Machine-learning estimates, not calculations

Formula; Space group; Case; Method; Result
rutile SnO2; P42/mnm; C in place of one O atom next to a Ta_Sn substitution; ML-predicted HSE06; association energy for C_O(+6) + Ta_Sn(+1) → C_O–Ta_Sn(+7) -1.66 eV
cuprite Cu2O; -; Be on Cu's site next to interstitial F; ML-estimated HSE06; binding energy for E_F pinned at the conduction band's bottom 0.39 eV
monoclinic HfO2; -; single Sc atom replacing Hf adjacent to As substituting for O; ML-predicted HSE06; binding energy (attraction positive) for As_O(+7) + Sc_Hf(-1) → As_O–Sc_Hf(+6) 2.25 eV
orthorhombic Si2N2O; -; complex of a missing N atom and a H atom at an interstitial site; ML-HSE06; E_B (neutral) 4.28 eV
Si-I; -; Ag on Si's site next to N on Si's site; estimated HSE06; energy lowering upon pairing, Ag_Si(0) + N_Si(+1) → Ag_Si–N_Si(+1) 1.61 eV
germanium; -; extra Be atom between lattice sites paired with Bi at a site normally held by Ge at nearest-neighbour distance; surrogate HSE06; charge-conserving binding energy for Bi_Ge(+1) + Be_i(0) → Bi_Ge–Be_i(+1) 0.44 eV
diamond (C); -; Lu on C's site next to Si on C's site; surrogate HSE06; binding energy (positive if they attract) (between neutral defects) -0.21 eV
wurtzite AlN; -; Al monovacancy and Mn substituting for Al on neighbouring sites; ML-predicted HSE06; association energy for Mn_Al(-1) + v_Al(-1) → Mn_Al–v_Al(-2) 0.63 eV
wurtzite GaN; -; P occupying one Ga site and one Be atom in an interstitial position on neighbouring sites; estimated HSE06; reaction energy gain for P_Ga(0) + Be_i(+2) + 2 e⁻ → P_Ga–Be_i(0) 1.6 eV
zinc-blende SiGe; F-43m; Ga on Si's site next to Zn on Si's site, an ordered alloy; ML-estimated HSE06; energy released by the reaction Ga_Si(-1) + Zn_Si(0) → Ga_Si–Zn_Si(-1) 0.03 eV
α-quartz SiO2; -; Zr at a site normally held by Si and Be occupying one Si site on neighbouring sites; estimated HSE06; equilibrium binding energy at the conduction band's bottom -0.01 eV
MgO; Fm-3m; nearest-neighbor pair of C at a Mg site and As substituting for Mg; surrogate HSE06; energy released by the reaction As_Mg(-1) + C_Mg(-1) → As_Mg–C_Mg(-2) 2.81 eV
HfZrO4; Pc; substitutional K on the Zr sublattice beside substitutional As on the O sublattice, an ordered alloy; ML-estimated HSE06; energy gain upon As_O(+5) + K_Zr(-1) → As_O–K_Zr(+4) 3.74 eV
zinc-blende ZnS; -; Nb_Zn-C_i complex; ML-HSE06; energy gain upon Nb_Zn(0) + C_i(-1) → Nb_Zn–C_i(-1) 1.78 eV
beta-Ga2O3; C2/m; single Ti atom replacing Ga next to Ti occupying one Ga site; ML-predicted HSE06; Fermi-level-dependent binding energy at the host's own trapped hole's level -0.31 eV
quartz-type GeO2; -; V_Ge-Ni_i complex; ML-predicted HSE06; binding energy of the complex formed via v_Ge(-4) + Ni_i(0) → v_Ge–Ni_i(-4) 2.08 eV
h-BN; P63/mmc; Al on B's site next to Ca on B's site; surrogate HSE06; binding energy (positive if they attract) (Al_B(0) + Ca_B(-1) → Al_B–Ca_B(-1)) 0.3 eV
bixbyite Y2O3; -; Mg_Y-Sn_Y pair; surrogate HSE06; binding energy, neutral complex from neutral partners 3.99 eV
θ-Al2O3; -; N interstitial immediately neighbouring S occupying one O site; ML-estimated HSE06; binding energy (positive if they attract) (S_O(+2) + N_i(+2) → S_O–N_i(+4)) -0.2 eV
ceria (CeO2); Fm-3m; nearest-neighbour pair of Ca substituting for Ce and a single O vacancy; ML-predicted HSE06; binding energy (positive if they attract) (Ca_Ce(0) + v_O(+2) → Ca_Ce–v_O(+2)) 0.65 eV
beta-Si3N4; P63/m; Nb on Si's site next to Sn on Si's site; ML-predicted HSE06; reaction energy gain for Nb_Si(+1) + Sn_Si(0) → Nb_Si–Sn_Si(+1) 0.07 eV
In0.5Ga0.5As, with In and Ga in alternate (001) planes (the real alloy is mostly random); -; complex of Ba replacing a Ga atom and a H interstitial; ML-estimated HSE06; fixed-charge binding energy (q = +1) 0.52 eV
bixbyite In2O3; -; interstitial N atom adjacent to Ca occupying one In site; estimated HSE06; association energy for Ca_In(0) + N_i(+2) → Ca_In–N_i(+2) 1.63 eV
zinc-blende InP; -; nearest-neighbour configuration of a single In vacancy and the Y_In substitutional defect; ML-predicted HSE06; pair binding energy for a Fermi level at the conduction band's bottom 0.13 eV
HfSiO4; I41/amd; complex of C on the O sublattice and Sr substituting for Si at nearest-neighbour separation; estimated HSE06; complex binding energy for total charge +2 5.46 eV
zinc-blende GaAs; -; nearest-neighbor pair of substitutional Sc on the Ga sublattice and a Mg_Ga substitution; ML-estimated HSE06; binding energy for Mg_Ga(-1) + Sc_Ga(0) → Mg_Ga–Sc_Ga(-1) 0 eV
4H-SiC; -; O occupying one Si site and a single F interstitial on neighbouring sites; surrogate HSE06; binding energy of the -1 complex 1.66 eV
crystalline InGaZnO4, with Ga and Zn ordered in rows; -; As-on-O substitution adjacent to Na occupying one Zn site; estimated HSE06; binding energy for As_O(+5) + Na_Zn(-1) → As_O–Na_Zn(+4) 2.69 eV
zinc-blende ZnSe; -; Hf_Zn-Hf_Zn complex; ML-HSE06; charge-conserving binding energy for Hf_Zn(+1) + Hf_Zn(+1) → Hf_Zn–Hf_Zn(+2) 0.36 eV
monoclinic ZrO2; P21/c; complex of a C atom occupying an O site and a Be interstitial; ML-estimated HSE06; binding energy at E_F = mid-gap 0.49 eV
zinc-blende ZnTe; -; N-on-Te substitution adjacent to As substituting for Zn; surrogate HSE06; binding energy with the Fermi level at mid-gap 0.82 eV
hexagonal La2O3; -; nearest-neighbor pair of substitutional N on the O sublattice and a N_O substitution; estimated HSE06; binding energy at E_F = the conduction band's bottom -0.15 eV